Estimates, from a fitted model

Columns: ML-estimated band-gap energy [eV]; ML-estimated θ_D [kelvin]; ML-estimated average atomic volume [Å³ per atom]; ML-estimated modulus of compression [GPa]
Sn₀.₁₂Pb₀.₈₈Se: 0.09, 173, 29, 52
Ag2 As3 Si1: 0.90, 222, 21, 65
BaZn5Sb4: 0.07, 213, 26, 46
Eu1 S4 Si1 Tl2 (space group P3₂21, no. 154): 1.98, 172, 26, 30
Sr₂NiTeO₅.₉₄F₀.₀₆: 3.86, 387, 12.3, 140
Au1 F3 Rb1: 1.89, 175, 18.3, 35
Ca2 Cl5 Cs1: 7.50, 207, 32, 19
Na2LiInAs2: 0.97, 275, 23, 34
Ce1 Na2 O8 V2: 2.30, 378, 13.9, 61
K2 Mo4 Nb4 O19: 1.81, 405, 13.6, 90
Co2.8Ni0.2O4: 1.40, 515, 9.4, 210
VO₁.₅₉Br₀.₄₁: 1.25, 346, 13.9, 54
Cs0.08K0.92Br: 7.06, 161, 37, 15
Ag5 Cu1 F15 Pb2: 2.40, 192, 14.8, 50
Ga1 P2 Se6 Tl1: 2.13, 157, 26, 24
LuGa₀.₂₅B₀.₇₅O₃: 5.99, 456, 11.1, 170